Estimated by a model fitted to DFT

When cubic gallium arsenide (110) covered by orthorhombic lanthanum indate (100) is calculated with surrogate r2SCAN+rVV10, the work of interfacial separation is 1.31 J/m².
We ran surrogate r2SCAN+rVV10 on trigonal BaMg2As2(10-11) covered by orthorhombic yttrium monosilicide (010) (remark: this method failed a lab check: work of separation) and found that its work of interfacial separation is 1.18 J/m².
We ran surrogate r2SCAN+rVV10 on F-43m CdSe(110) on Fm-3m Cs2PtCl6(110) and found that its work of interfacial separation is 0.19 J/m².
When orthorhombic BaB2Se6(001) covered by tetragonal NbPd3(001) is calculated with surrogate r2SCAN+rVV10 (remark: this method failed a lab check: work of separation), the work of interfacial separation is 2.31 J/m².
When fcc copper(111) covered by cubic NiMnSb(111) is calculated with surrogate r2SCAN+rVV10, the work of interfacial separation is 2.84 J/m².
When monoclinic bismuth vanadate (11-1) covered by cubic antiperovskite Na3OCl(110) is calculated with surrogate r2SCAN+rVV10, the work of interfacial separation is 1.21 J/m².
We ran surrogate r2SCAN+rVV10 on Fm-3m LiI(100) on I4/mmm K2HgO2(001) and found that its work of interfacial separation is 0.21 J/m².
When cubic MgRh2O4(110) covered by hexagonal sodium peroxide (10-10) is calculated with surrogate r2SCAN+rVV10, the work of interfacial separation is 1.9 J/m².
We ran surrogate r2SCAN+rVV10 on Mo(110) on YSi(010) (CrB structure) (remark: this method has passed no lab check, and failed one on pairs that react) and found that its work of separation (WoS) is 2.84 J/m².
We ran surrogate r2SCAN+rVV10 on tetragonal pentamolybdenum trisilicide (100) covered by tetragonal dicobalt boride (101) and found that its work of interfacial separation is 4.74 J/m².
When cubic ruthenium monosilicide (100) covered by FeB-type zirconium monogermanide (001) is calculated with surrogate r2SCAN+rVV10 (remark: this method failed a lab check: work of separation), the work of interfacial separation is 2.89 J/m².
We ran surrogate r2SCAN+rVV10 on hexagonal niobium disilicide (10-11) covered by cubic Co2MnSi(111) and found that its work of interfacial separation is 4.6 J/m².